Learned estimates of DFT results:

Hg2YSbO6 (space group R3, #146) by ML-r2SCAN+U → widest phonon gap 58 cm-1
ordered Mg0.5Zn0.5SO3 (space group C2/c, #15) by ML-r2SCAN+rVV10 → widest phonon gap 155 cm-1
Ga2Se2O (space group I41md, #109) by ML-r2SCAN+rVV10 → widest phonon gap 262 cm-1
Ba6Cu3TeSe2O18 (space group I-42m, #121) by ML-r²SCAN → widest phonon gap 108 cm-1
Cu2GaBS4 (space group I-42m, #121) by ML-r²SCAN → widest phonon gap 122 cm-1
Y2NiGeO6 (space group P21/c) by ML-r2SCAN+U → widest phonon gap 16 cm-1
Hf5Sb4 (hafnium antimonide) (space group I4/m, #87) by ML-r²SCAN → widest phonon gap 2 cm-1
AlAsTe (space group Pnma, #62) by ML-r2SCAN+rVV10 → widest phonon gap 61 cm-1